Surrogate-model predictions

AgSbF6(110) with a HfH2(112) overlayer | ML-estimated r2SCAN+rVV10 (remark: this method failed a lab check: work of separation) | work of separation: 3.49 J/m²
Cu2SiS3(010) with a Sr3SnO(110) overlayer | ML-estimated r2SCAN+rVV10 (remark: this method failed a lab check: work of separation) | work of separation: 1.49 J/m²
TaO2(101) with a TmAu(110) overlayer | ML-estimated r2SCAN+rVV10 | work of separation: 2.33 J/m²
AgIn5Se8(001) with a NiAl(110) overlayer | ML-estimated r2SCAN+rVV10 (remark: this method failed a lab check: work of separation) | work of separation: 0.69 J/m²